Estimated by a model fitted to DFT

{"formula": "BaSrTi2O6(110) [perovskite (100)]/La4Ti3O12(10-14)", "xc": "surrogate r2SCAN+rVV10", "work of separation [J/m²]": 1.5}
{"formula": "PdCoO2(0001)/GdSb(100)", "xc": "surrogate r2SCAN+rVV10", "work of separation [J/m²]": 3.5}
{"formula": "Fm-3m RbBr(100) on Pbcn MgNb2O6(010)", "xc": "surrogate r2SCAN+rVV10", "work of separation [J/m²]": 0.6}
{"formula": "Fm-3m Ir2P(110) on P213 PdGa(110)", "xc": "surrogate r2SCAN+rVV10", "work of separation [J/m²]": 3.2}
{"formula": "P63/mmc Mg(0001) on F-43m InP(110)", "xc": "surrogate r2SCAN+rVV10", "remark": "this method failed a lab check: work of separation", "work of separation [J/m²]": 1.1}
{"formula": "Mg2GeO4(110)/BeTe(110)", "xc": "surrogate r2SCAN+rVV10", "work of separation [J/m²]": 2.1}
{"formula": "P63/mmc Mg(10-10) on R-3c Ga2O3(10-11)", "xc": "surrogate r2SCAN+rVV10", "remark": "this method failed a lab check: work of separation", "work of separation [J/m²]": 2.4}
{"formula": "LaSb(100)/PdCoO2(0001)", "xc": "surrogate r2SCAN+rVV10", "work of separation [J/m²]": 3.2}